## Y₂Cu₂O₂SeCr (P4mm)
ML-r2SCAN results
longitudinal sound speed: 5.04 km/s

## YF₄GaIn₂ (R3̄m)
ML-r2SCAN results
cohesive energy: 4.40 eV/atom